amorphous Ni90Al6P4 was studied in ML-r2SCAN (remark: a learned potential made the glass; the modulus is about 15% above a fully relaxed glass's), where its Young's modulus equals 126 GPa.

Se on As's site in Ca3YAs3 (P213) (in the growth that favours it most) was studied in ML-r2SCAN with HSE06 band edges (remark: further charges may be stable), where its formation energy with Fermi level in mid gap equals 0.30 eV.

Within an ML model of a learned potential, a-AlSiLaOxNy (Al:Si:La = 42:41:17, O:N = 94:6) is found to have a density of 3.36 g/cm³.

A nitrogen dopant on an oxygen site in magnesium sulfate (No. 63) was studied in ML-HSE06 (remark: further charges may be stable), where its transition level above valence band (0/-1) equals 3.02 eV.

Within ML-r2SCAN+rVV10, P4/nmm ZrS(001) on P-4m2 InGaP2(001) [zincblende (100)] (remark: this method failed a lab check) is found to have a work of separation of 0.75 J/m².

NbSi2/H-terminated diamond(001) was studied in ML-r2SCAN, where its interface energy equals 2.33 J/m².

Within ML-r2SCAN+rVV10, a-Ga0.66Al0.31P0.03O1.53 (remark: a learned potential made the glass) is found to have a Young's modulus of 123 GPa.

Within ML-r2SCAN+rVV10, NaAlS2(001) surface (No. 15) is found to have an ionization potential of 5.92 eV.

Within ML-HSE06, SrTm2Se4 (I-42d) (remark: 4f levels left out) is found to have a predicted band gap of 2.67 eV.

Within ML-r2SCAN, Si7PPd14O2 (No. 119) is found to have a predicted band gap of 0.00 eV.

TiAl(101)/Sc2Si2O7(110) (thortveitite type) was studied in ML-r2SCAN+rVV10 with HSE06 band edges, where its electron barrier equals 1.50 eV.

amorphous Te33Co28Pb22Si17 oxide was studied in ML-r2SCAN+rVV10 (remark: a learned potential made the glass), where its Young's modulus equals 45.0 GPa.

Within ML-r2SCAN+rVV10 with HSE06 band edges, I4/mmm Sr4P2O(001) on I4/mmm CsAuCl3(100), fit 2 is found to have a valence offset (film less substrate) of 0.54 eV.

Within ML-HSE06, Li6Al2Si2Ge2O13 (Pna21) is found to have a predicted band gap of 5.29 eV.

Within ML-r2SCAN+rVV10, In6Al6SbAs11 (No. 1) is found to have a formation energy of -0.45 eV per atom.

Within ML-r2SCAN, amorphous SiO2/HfO2 with a mixed-oxide dipole layer (50% Mo, 50% Li) (remark: a learned potential made the glass; this method failed a lab check; the HfO2 is largely crystalline) is found to have a threshold shift of -0.752 V.